# Surrogate-model predictions for possibly hypothetical materials (not simulated directly)

Task: estimate the ML-r²SCAN+rVV10 shifted to the HSE06 gap result for ZnRuF7 [P212121].
Answer: birefringence at long wavelengths 0.0266

Q: What does ML-r²SCAN shifted to the HSE06 gap give for LiBS2 [I-42d]?
A: The Abbe number is 25.9.